Estimates for ideal, clean interfaces

We ran estimated r²SCAN+rVV10 on tetragonal CoPt (001) on a tetragonal K2PtCl4 (001) substrate (remark: this method failed a lab check: work of separation) and found that its work of interfacial separation is 0.16 J/m2. We ran estimated r²SCAN+rVV10 on face-centered cubic Au (100) on an orthorhombic SnWO4 (010) substrate (remark: this method failed a lab check: work of separation) and found that its work of interfacial separation is 0.86 J/m2. When Fm-3m Cu(111) on R-3m NaN3(01-12) is calculated with estimated r²SCAN+rVV10 (remark: this method failed a lab check: work of separation), the work of interfacial separation is 0.5 J/m2. When cubic TiC (100) on a cubic PrB6 (111) substrate is calculated with estimated r²SCAN+rVV10, the work of interfacial separation is 1.79 J/m2. When Fm-3m DyH2(110) on Pm-3m FeNi3(110) is calculated with estimated r²SCAN+rVV10, the work of interfacial separation is 3.06 J/m2. We ran estimated r²SCAN+rVV10 on face-centered cubic Pt (100) on a triclinic CaGe2O5 (100) substrate (remark: this method failed a lab check: work of separation) and found that its work of interfacial separation is 1.23 J/m2. When tetragonal Zr2Ni (211) on a hexagonal Nb2GaC (0001) substrate is calculated with estimated r²SCAN+rVV10, the work of interfacial separation is 4.22 J/m2. When Pnma LaRhO3(001) on Fm-3m HgF2(110) is calculated with estimated r²SCAN+rVV10, the work of interfacial separation is 2.57 J/m2.